# Predictions of a model fitted to DFT (not simulated directly)

Formula, Symmetry, Method, Result
Ba3InBr3F6, No. 176, ML-r2SCAN meta-GGA, electronic permittivity 2.90
BS(SH), No. 160, ML-r2SCAN meta-GGA, electronic permittivity 4.79
Sr2Ga2SiO7, No. 4, ML-HSE06 hybrid DFT, electronic permittivity 2.90
Tl2S (thallium sulfide), No. 157, ML-r2SCAN meta-GGA, electronic permittivity by r2SCAN 11.4
Ni2SiS4, No. 122, ML-r2SCAN meta-GGA, electronic permittivity 8.6
LaAl3In6B2O18, No. 11, ML-r2SCAN meta-GGA, electronic permittivity by r2SCAN 3.85
CaSiF6, R-3, ML-HSE06 hybrid DFT, electronic permittivity 1.86
Ba3WN4 (barium tungsten nitride), No. 61, ML-HSE06 hybrid DFT, electronic permittivity 4.92